Cu2SiO3 in P212121 | ML-DFT-r2SCAN | estimated band gap: 1.08 eV
Ti3CrAl2 in P-3m1, #164 | ML-DFT-r2SCAN | shear modulus: 74 GPa
non-crystalline GeAsSeS (atomic ratio Ge:As:Se:S = 10:24:41:25) | ML-r2SCAN+D3 (remark: a learned potential made the glass) | formation energy: -0.09 eV/atom
TeCrZnGa5 (010) in Cmmm, #65 | ML-DFT-r2SCAN | adsorption energy of N by r2SCAN: 0.55 eV